Surrogate-model predictions

With ML-predicted r²SCAN+rVV10, we obtain for TbAs (100) on HgIn (01-12) an ideal work of separation (W_sep) of 0.97 J m-2. Calculations on SrNb4O6 (001) on As2Se3 (010) with ML-predicted r²SCAN+rVV10 (remark: this method failed a lab check: work of separation) yield an ideal work of separation (W_sep) of 0.91 J m-2. Calculations on Sn (110) on TiN (100) with ML-predicted r²SCAN+rVV10 yield an ideal work of separation (W_sep) of 1.02 J m-2. With ML-predicted r²SCAN+rVV10, we obtain for the Os (0001)/rock salt-type NbN (001) interface (remark: this method has passed no lab check, and failed one on pairs that react) a separation work of 3.81 J m-2.